Surrogate-model predictions

Q: What does ML-predicted DFT-HSE06 give for the Te_Se–C_W complex in 2H-tungsten diselenide?
A: The association energy ((C_W–Te_Se)′ from C_W′ + Te_Se^{×}, energy cost of separating the pair) is 0.35 eV.

Task: estimate the ML-estimated DFT-HSE06 result for the Sc_C–O_C complex in carbon (space group Fd-3m, cubic).
Answer: association energy ((O_C–Sc_C)^{×} from O_C^{•} + Sc_C′, energy cost of separating the pair) 5.06 eV

Q: What does surrogate DFT-HSE06 give for the Sr_La–Na_La complex in A-type lanthanum oxide?
A: The association energy (neutral pair from neutral constituents, energy cost of separating the pair) is -0.1 eV.

Q: What does ML-DFT-HSE06 give for the Fe_i–V_O complex in θ-alumina (space group C2/m, monoclinic)?
A: The association energy ((V_O–Fe_i)^{•} from V_O^{×} + Fe_i^{•}, energy cost of separating the pair) is 0.93 eV.

Q: What does estimated DFT-HSE06 give for the Fe_i–Be_B complex in c-boron arsenide?
A: The association energy ((Be_B–Fe_i)′ from Be_B′ + Fe_i^{×}, energy cost of separating the pair) is 0.29 eV.

Task: estimate the ML-predicted DFT-HSE06 result for the Ca_La–C_O complex in rhombohedral lanthanum aluminate.
Answer: association energy ((C_O–Ca_La)^{•••••} from C_O^{••••••} + Ca_La′, energy cost of separating the pair) 1.43 eV

Q: What does ML-estimated DFT-HSE06 give for the Ti_Ga–Cd_Ga complex in β-gallium oxide (space group C2/m, monoclinic)?
A: The association energy ((Cd_Ga–Ti_Ga)^{•} from Cd_Ga^{×} + Ti_Ga^{•}, energy cost of separating the pair) is 0.27 eV.

Task: estimate the ML-DFT-HSE06 result for Ge on Si's site next to interstitial Mn in diamond cubic Si (space group Fd-3m).
Answer: association energy ((Ge_Si–Mn_i)^{••} from Ge_Si^{×} + Mn_i^{••}, energy cost of separating the pair) -0.01 eV